Estimated by a model fitted to DFT

estimated r2SCAN+rVV10 gives cubic Ni3Si(111) deposited on rhombohedral Al2O3(0001) (remark: this method failed a lab check: work of separation) a separation work of 1.31 J/m2. estimated r2SCAN+rVV10 gives cubic V3Sn(100) deposited on cubic SrO(100) (remark: this method failed a lab check: work of separation) a separation work of 1.58 J/m2. estimated r2SCAN+rVV10 predicts that hexagonal WB2(10-12) deposited on hexagonal AlB2(0001) has a separation work of 3.27 J/m2. estimated r2SCAN+rVV10 predicts that trigonal IrGe4(10-10) deposited on orthorhombic LaRh(010) has a separation work of 2.43 J/m2. estimated r2SCAN+rVV10 gives monoclinic Ni3Sn4(001) deposited on monoclinic Ca3WO6(10-1) (remark: this method failed a lab check: work of separation) a separation work of 1.01 J/m2. estimated r2SCAN+rVV10 predicts that P4/mbm Mo3B2(110) on Cmcm BaPd(010) has a separation work of 1.81 J/m2. estimated r2SCAN+rVV10 gives hexagonal Mg(10-10) deposited on rhombohedral CsICl2(11-20) (remark: this method failed a lab check: work of separation) a separation work of 1.33 J/m2. estimated r2SCAN+rVV10 gives rhombohedral Mo3Te4(01-12) deposited on hexagonal Tc(0001) a separation work of 1.55 J/m2. estimated r2SCAN+rVV10 predicts that orthorhombic BiInO3(010) deposited on monoclinic As2S3(010) has a separation work of 0.54 J/m2. estimated r2SCAN+rVV10 predicts that tetragonal MoO2(101) deposited on monoclinic Pd5B2(100) has a separation work of 2.62 J/m2. estimated r2SCAN+rVV10 gives P4/mmm FeNi(101) on Pmmn Ag3Sn(001) a separation work of 2.55 J/m2. estimated r2SCAN+rVV10 gives hexagonal LiPd(10-10) deposited on tetragonal CaHBr(001) (remark: this method failed a lab check: work of separation) a separation work of 0.55 J/m2. estimated r2SCAN+rVV10 gives tetragonal SrTiN2(001) deposited on monoclinic PbTi3O7(001) a separation work of 1.69 J/m2. estimated r2SCAN+rVV10 gives hexagonal Mo2GaC(10-10) deposited on cubic ScNiSb(110) (remark: this method failed a lab check: work of separation) a separation work of 1.74 J/m2. estimated r2SCAN+rVV10 predicts that TaN(10-11) [P-6m2] deposited on cubic ThSe(100) has a separation work of 2.16 J/m2. estimated r2SCAN+rVV10 predicts that rhombohedral NaHoS2(10-14) deposited on tetragonal ZrO2(001) has a separation work of 0.73 J/m2. estimated r2SCAN+rVV10 predicts that TiSi2(010) [Cmcm] deposited on tetragonal ScVO4(101) (remark: this method failed a lab check: work of separation) has a separation work of 1.86 J/m2. estimated r2SCAN+rVV10 gives Al3Sc(111) on MoC(10−11) (tungsten carbide structure) (remark: this method has passed no lab check, and failed one on pairs that react) an ideal work of separation (W_sep) of 3.35 J/m2. estimated r2SCAN+rVV10 predicts that cubic ScAl3(111) deposited on rhombohedral B13C2(01-12) has a separation work of 3.58 J/m2. estimated r2SCAN+rVV10 predicts that cubic Sr3SnO(110) deposited on cubic ZnS(110) (remark: this method failed a lab check: work of separation) has a separation work of 1.05 J/m2. estimated r2SCAN+rVV10 gives Pm-3m TmTl(110) on P42/mnm RuO2(100) a separation work of 3.76 J/m2. estimated r2SCAN+rVV10 gives cubic NiSi2(110) deposited on cubic Fe3Si(100) a separation work of 3.83 J/m2. estimated r2SCAN+rVV10 gives cubic Co2FeSi(111) deposited on tetragonal NbAs(101) a separation work of 3.76 J/m2. estimated r2SCAN+rVV10 predicts that cubic Li2AgSb(110) deposited on cubic ScN(100) has a separation work of 0.72 J/m2. estimated r2SCAN+rVV10 gives orthorhombic Ga(111) deposited on rhombohedral RhF3(10-14) (remark: this method failed a lab check: work of separation) a separation work of 2.86 J/m2. estimated r2SCAN+rVV10 predicts that orthorhombic V3B4(001) deposited on cubic LaSn3(100) has a separation work of 3.26 J/m2. estimated r2SCAN+rVV10 gives rhombohedral BiFeO3(11-20) deposited on cubic InSb(110) a separation work of 0.75 J/m2. estimated r2SCAN+rVV10 gives cubic LaS(100) deposited on tetragonal Sr4As2O(001) (remark: this method failed a lab check: work of separation) a separation work of 0.63 J/m2. estimated r2SCAN+rVV10 gives cubic HoTl(100) deposited on cubic BN(110) (remark: this method failed a lab check: work of separation) a separation work of 2.09 J/m2. estimated r2SCAN+rVV10 gives orthorhombic BaPdS2(010) deposited on tetragonal ScPO4(100) a separation work of 0.85 J/m2. estimated r2SCAN+rVV10 predicts that orthorhombic SiB3(110) deposited on trigonal CaI2(0001) has a separation work of 0.26 J/m2. estimated r2SCAN+rVV10 predicts that tetragonal Ag2ZnSnS4(001) deposited on tetragonal ZrO2(001) has a separation work of 0.38 J/m2.